The following values are all machine-learning estimates of the named functional's results, rather than calculations or measurements. Some random noise has been added.

The impurity-modified work of separation for Ti(0001) deposited over B impurities at 7.3e14 cm⁻² on niobium monoxide-structured NbO(110) (remark: not checked against measurements), according to ML-predicted r2SCAN, is 4.08 J/m2.
With ML-predicted r2SCAN, the relaxed work of separation (impurity left on the energetically preferred surface) for an interface holding 0.22 ML of Cl between Ag(111) and B-terminated aluminium diboride-structured TaB2(0001) (remark: not checked against measurements) is about 0.5 J/m2.
What does ML-predicted r2SCAN+rVV10 give for the impurity-modified work of separation of Ir(111) on delafossite-structured PtCoO2(01-12) with a sheet density of 1.3e15 Zr atoms per cm² where the two meet (remark: this method has passed no lab check, and failed one on pairs that react)? 3.7 J/m2.
Entry for the Al(111)/Nb-terminated aluminium diboride-structured NbB2(0001) interface after the addition of 0.89 ML of Cl (remark: not checked against measurements): ML-predicted r2SCAN relaxed separation energy per unit area = 0.89 J/m2.
For an overlayer of NiAl(110) on α-MoB-structured WB(110) with N at an areal density of 2.7 nm^-2 at the buried interface (remark: not checked against measurements), ML-predicted r2SCAN gives the relaxed interfacial work of separation as about 2.34 J/m2.
